Estimates for ideal, clean interfaces

- ScGe(001) [Cmcm] deposited on YSi2(101) [I4_1/amd]: ML-estimated r2SCAN+rVV10 work of separation 1.67 J/m²
- Pnma Cr3C2(001) on I41/amd ScPO4(110): ML-estimated r2SCAN+rVV10 (remark: this method failed a lab check: work of separation) work of separation 1.15 J/m²
- Fe(110) [Im-3m] deposited on B6P(01-12) [R-3m]: ML-estimated r2SCAN+rVV10 (remark: this method failed a lab check: work of separation) work of separation 3.5 J/m²
- RbO(011) [Immm] deposited on ZnO(11-20) [P6_3mc]: ML-estimated r2SCAN+rVV10 work of separation 0.44 J/m²
- Re(10-10) [P6_3/mmc] deposited on Pd4S(100) [P-42_1c]: ML-estimated r2SCAN+rVV10 work of separation 4.27 J/m²
- Ti3Al(10-10) [P6_3/mmc] deposited on Ir4Si5(001) [P2_1/m]: ML-estimated r2SCAN+rVV10 work of separation 4.18 J/m²
- Fe2P-type Pd2Si(11−21)–Ni(111) interface: ML-estimated r2SCAN+rVV10 (remark: this method has passed no lab check, and failed one on pairs that react) work of separation 3.61 J/m²
- Ru(10-10) [P6_3/mmc] deposited on Sr3Ti2O7(001) [I4/mmm]: ML-estimated r2SCAN+rVV10 (remark: this method failed a lab check: work of separation) work of separation 1.38 J/m²
- P4/nmm CaHCl(001) on R-3m RbLaSe2(11-20): ML-estimated r2SCAN+rVV10 work of separation 0.22 J/m²
- CaO(100) [Fm-3m] deposited on LaAlO3(100) [Pm-3m]: ML-estimated r2SCAN+rVV10 work of separation 1.21 J/m²
- V5Si3(110) [I4/mcm] deposited on PbS(110) [Fm-3m]: ML-estimated r2SCAN+rVV10 (remark: this method failed a lab check: work of separation) work of separation 2.5 J/m²
- Pd2Si(0001) [P-62m] deposited on SrCl2(111) [Fm-3m]: ML-estimated r2SCAN+rVV10 (remark: this method failed a lab check: work of separation) work of separation 0.48 J/m²
- Ni3Si(111) [Pm-3m] deposited on ZrSe2(0001) [P-3m1]: ML-estimated r2SCAN+rVV10 (remark: this method failed a lab check: work of separation) work of separation 1.05 J/m²
- Ta2C(0001) [P-3m1] deposited on NiSb2(010) [Pnnm]: ML-estimated r2SCAN+rVV10 work of separation 2.77 J/m²
- Fm-3m Ac(100) on Pm-3m NdCd(110): ML-estimated r2SCAN+rVV10 work of separation 1.65 J/m²
- P-62m CaAgAs(10-10) on Fm-3m Li2Se(111): ML-estimated r2SCAN+rVV10 work of separation 0.94 J/m²